At the ML-r2SCAN+U level, NiSc<sub>3</sub>O<sub>6</sub> (nickel scandium oxide) [R-3, #148] shows an effective mass of electrons of 11.6 m0.
According to ML-r2SCAN, amorphous Sb88Ti7Al5 oxynitride with 37% N (remark: a learned potential made the glass) has a ΔE<sub>f</sub> of -1.22 eV per atom.
According to ML-r2SCAN, the Al–Ga antisite pair in Ga<sub>3</sub>AlN<sub>4</sub> (gallium aluminum nitride) [Cm, #8] (charge: 0) has a formation energy of a pair of neighbouring anti-site defects of -0.11 eV.
At the ML-r2SCAN+rVV10 with HSE06 band edges level, a Li(110)/α-silicon nitride-type Si<sub>3</sub>N<sub>4</sub>(10−10) stack shows a φ<sub>Bn</sub> of 3.26 eV.
According to ML-r2SCAN, the (1 0 0) face of PdTi<sub>5</sub>Te<sub>10</sub> (palladium titanium telluride) [Cmmm, #65] has a workfunction of 4.94 eV.
According to ML-DD-RSH-CAM, lithium substituting for magnesium (Li<sub>Mg</sub>) in MgTiO<sub>3</sub> (magnesium titanium oxide) [R3c, #161] (remark: further charges may be stable) has an E(0/1-) - E<sub>VBM</sub> of 1.77 eV.
According to ML-r2SCAN+rVV10, melt-quenched amorphous Sb<sub>0.47</sub>S<sub>0.37</sub>Ge<sub>0.16</sub> (remark: a learned potential made the glass) has an energy of formation of -0.06 eV per atom.
According to ML-r2SCAN+rVV10, melt-quenched amorphous La<sub>0.85</sub>Lu<sub>0.15</sub>O<sub>x</sub> (remark: a learned potential made the glass) has an E of 79 GPa.